Values estimated by a neural network (not simulated directly):

ML-r2SCAN+rVV10 run on Li6Co7Sb8Te30 (C2/m) (remark: without LO-TO splitting) finished: highest-frequency Γ mode without LO–TO splitting = 314 cm⁻¹
ML-r2SCAN+rVV10 run on Pt (001) on top of RuB2 (110) (ruthenium diboride structure) (remark: this method failed a lab check) finished: interfacial work of separation = 4.5 J/m^2
ML-HSE06 + SOC run on GaSb/Hg0.125Cd0.8125Mg0.0625Se on GaSb(001) (remark: this method failed a lab check) finished: CBM of Hg0.125Cd0.8125Mg0.0625Se relative to GaSb = -0.7 eV
ML-r2SCAN+rVV10 run on a-Ge28P30Te42 (remark: a learned potential made the glass) finished: density ρ = 4.8 g/cm^3